Estimates, from a fitted model

For each compound: ML-estimated E_g [eV]; ML-estimated tensile modulus [gigapascals]; ML-estimated shear modulus [gigapascals]; ML-estimated static relative permittivity; ML-estimated formation enthalpy per atom [eV/atom]
Sn0.99Cu0.01O2 is 3.82 257 100 12.4 -1.99
BaRu2.5Cd3.5O11 is 0.68 123 47 23.0 -1.49
CsTiSe2 is 1.09 43.0 16 11.3 -1.44
Li1.3Na0.7O is 5.65 119 49 8.9 -1.84
K1.98Cs0.02Nd2Ru3O10 is 0.48 147 56 21.6 -2.14
Al2GeTe (I-42d) is 1.65 73 30 12.2 -0.31
Mg1.88Ca0.12Ge is 0.64 99 45 22.9 -0.38
Li0.7K0.3F is 11.76 70 28 6.8 -3.14
ZnSc2S3.8Se0.2 is 2.03 88 34 13.8 -1.83
PdBaSe3 (P31c) is 0.92 39.4 15 17.9 -1.06
K3Ta2AsS8.8Si2.2 is 1.96 38.3 15 12.4 -1.15
NaNbK2S4 is 3.04 21.7 9 8.8 -1.35
Cd0.95Al0.05P0.05Se0.95 is 1.77 43.9 16 10.4 -0.70
FeV2EuO8 is 2.28 113 42 13.5 -2.57
N3CrO6 (R-3) is 2.52 35.4 14 5.4 -0.60
Cr2AlH3O6 is 3.52 244 100 9.5 -2.12
Au4C3 is 1.45 72 27 10.7 0.63
Ba0.1B0.9N is 4.15 186 77 7.9 -1.31
In2SiPbSe6 is 1.79 40.9 16 21.2 -0.58
Dy0.9Bi0.1Br3 is 3.70 22.7 9 8.6 -2.00
K2FeGe3Te8 is 0.93 23.5 9 12.8 -0.41
Bi1.83Sb0.17Se3 is 0.56 45.4 18 99 -0.28
In2BaSe2S2 is 2.78 43.8 17 10.8 -1.25
Sr7O12Br2 is 3.56 96 38 12.0 -2.25